Machine-learning estimates, not calculations

formula, theory, remark, result
Pm-3m HfRu(110) on P63/mmc Zr(0001), ML-predicted r2SCAN+rVV10, -, work of separation per unit area 4.11 J m⁻²
cubic RhSi (100) on tetragonal ZnSb2O6 (100), ML-predicted r2SCAN+rVV10, this method failed a lab check: work of separation, work of separation per unit area 2.27 J m⁻²
orthorhombic CaTiO3 (010) on orthorhombic MoO3 (100), ML-predicted r2SCAN+rVV10, -, work of separation per unit area 0.74 J m⁻²
tetragonal Sr2Nb5O9 (001) on tetragonal NbAs (103), ML-predicted r2SCAN+rVV10, -, work of separation per unit area 1.42 J m⁻²
hexagonal Be (10-10) on hexagonal TaS2 (0001), ML-predicted r2SCAN+rVV10, -, work of separation per unit area 1.3 J m⁻²
Fm-3m ZrC(100) on Pa-3 PdAs2(100), ML-predicted r2SCAN+rVV10, -, work of separation per unit area 1.46 J m⁻²
Pnnm Pd2B(010) on P4/nmm CuMnAs(100), ML-predicted r2SCAN+rVV10, -, work of separation per unit area 2.28 J m⁻²
hexagonal YSi2 (10-10) on orthorhombic La3TaO7 (001), ML-predicted r2SCAN+rVV10, this method failed a lab check: work of separation, work of separation per unit area 1.06 J m⁻²
NaTaO3 (010) covered by Pt (111), ML-predicted r2SCAN+rVV10, this method failed a lab check: a work of adhesion's change between two substrates, interface separation energy 0.87 J m⁻²
Ti(0001) on Sc-ended ScB2(11−21) (aluminium diboride structure), ML-predicted r2SCAN+rVV10, "this method has passed no lab check, and failed one on pairs that react", interface separation energy 2.94 J m⁻²
tetragonal YSi2 (001) on hexagonal MoP (10-11), ML-predicted r2SCAN+rVV10, -, work of separation per unit area 2.86 J m⁻²
hexagonal Zn (0001) on cubic InTe (100), ML-predicted r2SCAN+rVV10, -, work of separation per unit area 0.74 J m⁻²
R32 Ni3Se2(10-11) on I-43d Y2C3(110), ML-predicted r2SCAN+rVV10, -, work of separation per unit area 1.95 J m⁻²
cubic ZrW2 (100) on cubic ThTe (100), ML-predicted r2SCAN+rVV10, -, work of separation per unit area 4.15 J m⁻²
P21/c MoO2(10-1) on Pnma PdSi(011), ML-predicted r2SCAN+rVV10, -, work of separation per unit area 1.54 J m⁻²
rhombohedral PtCoO2 (0001) on orthorhombic SnWO4 (010), ML-predicted r2SCAN+rVV10, this method failed a lab check: work of separation, work of separation per unit area 1.85 J m⁻²
C2/m CuAl(11-2) on Fddd SrN6(011), ML-predicted r2SCAN+rVV10, this method failed a lab check: work of separation, work of separation per unit area 0.76 J m⁻²
tetragonal BaTe2 (112) on tetragonal InGaP2 (100) [zincblende (110)], ML-predicted r2SCAN+rVV10, -, work of separation per unit area 0.75 J m⁻²
hexagonal TiSe (10-10) on monoclinic HfO2 (10-1), ML-predicted r2SCAN+rVV10, this method failed a lab check: work of separation, work of separation per unit area 1.25 J m⁻²
tetragonal Sn (110) on orthorhombic ZnGeN2 (100), ML-predicted r2SCAN+rVV10, this method failed a lab check: work of separation, work of separation per unit area 1.54 J m⁻²
Ni(001) on B-ended TaB2(0001) (aluminium diboride structure), ML-predicted r2SCAN+rVV10, "this method has passed no lab check, and failed one on pairs that react", interface separation energy 4.69 J m⁻²
cubic MgS (100) on orthorhombic Sr3GeO (010), ML-predicted r2SCAN+rVV10, -, work of separation per unit area 0.91 J m⁻²
hexagonal Tc (10-10) on orthorhombic CdP2 (100), ML-predicted r2SCAN+rVV10, this method failed a lab check: work of separation, work of separation per unit area 2.15 J m⁻²
hexagonal NdGa2 (0001) on cubic V3Sn (111), ML-predicted r2SCAN+rVV10, -, work of separation per unit area 3.82 J m⁻²
P63mc MgTe(11-20) on I4/mmm KrF2(101), ML-predicted r2SCAN+rVV10, -, work of separation per unit area 3.71 J m⁻²
Fd-3m Si(110) on P4/nmm SnO(001), ML-predicted r2SCAN+rVV10, -, work of separation per unit area 0.89 J m⁻²
cubic HfW2 (100) on tetragonal Pt2Si (112), ML-predicted r2SCAN+rVV10, -, work of separation per unit area 4.76 J m⁻²
hexagonal ThNi2 (10-10) on cubic NbFeSb (110), ML-predicted r2SCAN+rVV10, this method failed a lab check: work of separation, work of separation per unit area 3.7 J m⁻²
tetragonal TiAl (001) on cubic BaNbO3 (100), ML-predicted r2SCAN+rVV10, -, work of separation per unit area 4.18 J m⁻²
hexagonal Ti2AlC (0001) on cubic ScRh3 (110), ML-predicted r2SCAN+rVV10, -, work of separation per unit area 5.28 J m⁻²
Fm-3m NbN(100) on R-3m TlBiS2(01-12), ML-predicted r2SCAN+rVV10, this method failed a lab check: work of separation, work of separation per unit area 0.89 J m⁻²
Pnma BaCeO3(001) on I-42d CdSnAs2(110), ML-predicted r2SCAN+rVV10, -, work of separation per unit area 1.2 J m⁻²